# Learned estimates of DFT results for materials that may not exist

crystal & space group & system & method & remark & result \\
\hline
glassy Ge-La-Si-O-N (cation ratio Ge:La:Si = 57:29:14, N/(N+O) = 0.5) & - & - & ML-r2SCAN & a learned potential made the glass & low-frequency dielectric constant 15.5 \\
cubic La6Mg23P & Fm-3m & - & ML-r2SCAN & - & bulk resistivity at room temperature 128 μΩ-cm \\
rhombohedral HgWO3 (10-11) & R-3c & - & ML-r2SCAN & - & electron work function 4.91 eV \\
ferroelectric orthorhombic HfO2(100) deposited on Sm2O2Te(101) & - & - & ML-r2SCAN+rVV10 with HSE06 band edges & 4f levels left out & valence band offset Ev(HfO2) − Ev(Sm2O2Te) -3.93 eV \\
Te(10-10)/Cu2CdSnS4(103) & - & - & ML-r2SCAN+rVV10 & this method failed a lab check & work of interfacial separation 0.43 J/m^2 \\
LaVO4 & I41/a & La migration by the vacancy mechanism, charge: 3, path: the easiest & ML-HSE06 on a learned potential's paths & - & migration barrier 2.45 eV \\
Zn3SrO4 & Pmn21 & (010) surface & ML-r2SCAN & - & valence band maximum below the vacuum level 4.87 eV \\
monoclinic CaAgSbTe3 & P21/m & Sb/Ag site exchange, charge: 0 & ML-r2SCAN+rVV10 & - & formation energy of a close antisite pair 1.03 eV \\
trigonal KHf2Cu2IO9 & P312 & - & ML-r2SCAN & - & mh* 8.8 m_e \\
monoclinic P3O & C2/m & - & ML-r2SCAN & - & bulk modulus B 26.0 GPa \\
tetragonal Ti4In5C3 & P4mm & - & ML-r2SCAN & - & estimated energy gap 0.00 eV \\
amorphous Si65Nb24B11 oxynitride with 64% N & - & - & ML-r2SCAN+rVV10 & a learned potential made the glass & E 152 GPa \\
Li8CeS6 & R-3 & - & ML-HSE06 & - & estimated energy gap 2.55 eV \\
glassy Si-B-O-N (cation ratio Si:B = 89:11, N/(N+O) = 0.27) & - & - & ML-r2SCAN+rVV10 & a learned potential made the glass & ΔE_form -2.31 eV/atom \\
tetragonal RbFeO2 & P41212 & neutral rubidium vacancy (VRb), rubidium chemical potential at its upper limit & ML-r2SCAN+U & - & E_f 4.01 eV \\
monoclinic HfMo2O8 & C2/c & niobium dopant on a molybdenum site (NbMo), under the most favorable growth conditions for the defect & ML-r2SCAN with HSE06 band edges & further charges may be stable & formation energy for EF in the middle of the band gap 1.93 eV \\